# Predictions of a model fitted to DFT for known or invented materials (not calculations)

AlSi18As6 (P-31m); ML-r²SCAN, quasi-harmonic to first order; αV/3 at 300 K (r2SCAN) 6.9 ppm/°C
a-Si39As34Se27; ML-r²SCAN+rVV10 (remark: a learned potential made the glass); energy of formation from the elements -0.09 eV/atom